These calculated values have been blurred a little, so none is exact

We ran approximate HSE06 on F on O's site next to Hf on Zr's site in m-ZrO2 and found that its energy lowering upon pairing, F_O(+1) + Hf_Zr(0) → F_O–Hf_Zr(+1) is -0.08 eV.
We ran approximate HSE06 on the W_Hf-H_i pair in Hf0.5Zr0.5O2 in hafnia's polar orthorhombic form, with Hf and Zr in alternate (001) planes and found that its pair binding energy (W_Hf(+2) + H_i(+1) → W_Hf–H_i(+3)) is -0.27 eV.
When N on the O site beside a F_O substitution in rhombohedral LaAlO3 (R-3c) is calculated with approximate HSE06, the binding energy at E_F = the conduction band's bottom is 0.14 eV.
We ran approximate HSE06 on the C_As-V_As complex in cubic BAs (remark: C_As–v_As(0) can rearrange into a lower defect; v_As(+1) can rearrange into a lower defect) and found that its binding energy (positive if they attract) (C_As(-1) + v_As(+1) → C_As–v_As(0)) is 0.62 eV.
We ran approximate HSE06 on substitutional Hf on the In site paired with the Ga vacancy at nearest-neighbour distance in crystalline InGaZnO4, with Ga and Zn ordered in rows (remark: Hf_In–v_Ga can rearrange into a lower defect; v_Ga can rearrange into a lower defect) and found that its defect-pair binding energy for Hf_In(+1) + v_Ga(-3) → Hf_In–v_Ga(-2) is 1.01 eV.
When a nearest-neighbor pair of substitutional Si on the Y sublattice and Al replacing an Y atom in bixbyite Y2O3 is calculated with approximate HSE06 (remark: the host may rearrange around Al_Y–Si_Y(+3)), the binding energy of the pair in charge state +3 is 0.91 eV.
When a nearest-neighbor pair of an extra, interstitial hydrogen atom and a P_Te substitution in zinc-blende ZnTe is calculated with approximate HSE06, the E_B (neutral) is 2.68 eV.
We ran approximate HSE06 on Al on Si's site next to Au on Si's site in diamond cubic Si (Fd-3m) and found that its equilibrium binding energy at the valence band's top is 1.2 eV.
We ran approximate HSE06 on the S-on-As substitution as a nearest neighbour of the B-on-Ga substitution in zinc-blende GaAs (F-43m) and found that its binding energy when E_F lies at mid-gap is -0.33 eV.
We ran approximate HSE06 on Be on the Ga sublattice in the first coordination shell of a single P atom replacing N in wurtzite GaN (P63mc) (remark: Be_Ga–P_N can rearrange into a lower defect) and found that its binding energy of the 0 complex is 0.87 eV.
We ran approximate HSE06 on Cl in place of one O atom paired with Ti replacing a Ga atom in β-Ga2O3 and found that its pair binding energy for a Fermi level at the host's own trapped hole's level is -0.66 eV.
When the nearest-neighbour pair of one B atom in place of a host Al atom and Zr at a site normally held by Al in wurtzite AlN is calculated with approximate HSE06, the fixed-charge binding energy (q = 0) is 0.42 eV.
When a Ga_Ge substitution beside Al in place of one Ge atom in tetragonal GeO2 is calculated with approximate HSE06, the association energy for Al_Ge(0) + Ga_Ge(0) → Al_Ge–Ga_Ge(0) is 0.26 eV.
We ran approximate HSE06 on a vacant O site next to a V_O vacancy in m-HfO2 and found that its binding energy, neutral complex from neutral partners is 0.54 eV.
When a nearest-neighbor pair of P on the Si site and O on the N site in β-Si3N4 (P63/m) is calculated with approximate HSE06 (remark: some electrons of O_N–P_Si(-4) may be the host's own; O_N–P_Si(-4) may not be converged; the host may rearrange around O_N(-1); some electrons of P_Si(-3) may be the host's own), the binding energy for O_N(-1) + P_Si(-3) → O_N–P_Si(-4) is 1.35 eV.
When P substituting for C beside a Be_C substitution in diamond (C) is calculated with approximate HSE06, the charge-conserving binding energy for Be_C(-1) + P_C(+1) → Be_C–P_C(0) is 1.32 eV.
We ran approximate HSE06 on the C_Al-C_O complex in α-Al2O3 (R-3c) (remark: a level of C_Al–C_O may be missing) and found that its neutral binding energy is 5.06 eV.
When Hf on Si's site next to N on O's site in α-quartz SiO2 (P3221) is calculated with approximate HSE06 (remark: Hf_Si–N_O(+3) may not be converged), the reaction energy gain for Hf_Si(0) + N_O(+1) + 2 h⁺ → Hf_Si–N_O(+3) is 2.15 eV.
We ran approximate HSE06 on Na at a Ca site paired with a vacant Ca site in cubic CaF2 (remark: the host may rearrange around Na_Ca–v_Ca(-1); the host may rearrange around v_Ca(0)) and found that its binding energy (positive if they attract) (Na_Ca(-1) + v_Ca(0) → Na_Ca–v_Ca(-1)) is 1.14 eV.
When Sn at a site normally held by In and the V_As defect side by side in In0.5Ga0.5As, with In and Ga in alternate (001) planes (the real alloy is mostly random) is calculated with approximate HSE06, the equilibrium binding energy at mid-gap is 0.12 eV.
When interstitial H as a nearest neighbour of Li substituting for Zn in wurtzite ZnO is calculated with approximate HSE06 (remark: a level of Li_Zn(0) may be missing; Li_Zn probably holds its hole too weakly here), the binding energy (positive if they attract) (between neutral defects) is 3.78 eV.
When the B_C substitutional defect with an empty Si lattice site as its nearest neighbour in 4H-SiC is calculated with approximate HSE06 (remark: B_C–v_Si(-2) can rearrange into a lower defect; B_C–v_Si can rearrange into a lower defect; v_Si can rearrange into a lower defect), the complex binding energy for total charge -2 is 0.49 eV.
We ran approximate HSE06 on the 1NN complex of Ti substituting for Mo with the Mo monovacancy in bulk 2H-MoS2 and found that its pair binding energy at total charge 0 is 1 eV.
When Be on In's site next to a vacancy of In in ZB InP is calculated with approximate HSE06 (remark: Be_In–v_In(0) can rearrange into a lower defect; the host may rearrange around Be_In–v_In(0); Be_In–v_In can rearrange into a lower defect; v_In(0) can rearrange into a lower defect; the host may rearrange around v_In(0); v_In can rearrange into a lower defect), the binding energy (positive if they attract) (between neutral defects) is 1.73 eV.
When a nearest-neighbor pair of a V_Se vacancy and an Al_Zn substitution in zinc-blende ZnSe is calculated with approximate HSE06, the binding energy (attraction positive) for Al_Zn(+1) + v_Se(0) → Al_Zn–v_Se(+1) is 0.09 eV.
When the Mg-on-B substitution in the first coordination shell of substitutional Be on the B site in h-BN (P63/mmc) is calculated with approximate HSE06 (remark: Be_B–Mg_B(-2) has rearranged away from the named sites), the binding energy of the complex formed via Be_B(-1) + Mg_B(-1) → Be_B–Mg_B(-2) is 0.09 eV.
We ran approximate HSE06 on F on O's site next to Li on Be's site in wurtzite BeO (P63mc) and found that its binding energy at E_F = the valence band's top is 0.61 eV.
We ran approximate HSE06 on the first-neighbour pair formed by substitutional Cl on the Se site and interstitial H in bulk 2H-WSe2 and found that its fixed-charge binding energy (q = +1) is -0.32 eV.
When Ga on the Ge site next to S substituting for Ge in diamond-cubic Ge (Fd-3m) is calculated with approximate HSE06, the association energy for Ga_Ge(-1) + S_Ge(0) → Ga_Ge–S_Ge(-1) is 0.26 eV.
When the 1NN complex of Nb at a site normally held by Ti with a single Al atom replacing Ti in rutile TiO2 is calculated with approximate HSE06 (remark: sensitive to the host's soft mode), the charge-conserving binding energy for Al_Ti(0) + Nb_Ti(+1) → Al_Ti–Nb_Ti(+1) is 0.07 eV.
When F on O's site next to Ti on Hf's site in hafnon, HfSiO4 is calculated with approximate HSE06, the stabilization energy of the pair in F_O(+1) + Ti_Hf(0) → F_O–Ti_Hf(+1) is 0.77 eV.